Output of a DFT surrogate (not calculations).

| Compound | Theory | Remark | Young's modulus [GPa] |
|---|---|---|---|
| amorphous C58F42 at 1.858 g/cm³ | ML-r²SCAN+rVV10 | a learned potential made the glass | 67 |